| Compound | Symmetry | Case | Theory | Result |
|---|---|---|---|---|
| tetragonal CHfO4 | No. 141 | (100) face | an ML model of the study of adsorption in HSE06 (starting from r²SCAN's structures) | ΔE_ads(CO) at the HSE06 level -0.26 eV |
| tetragonal Ti2Co3Ga intermetallic | No. 119 | (116) face | an ML model of the study of adsorption in HSE06+D4 (starting from r²SCAN+rVV10's structures) | H* adsorption energy ΔE_ads (hybrid DFT, HSE06+D4) -1.11 eV |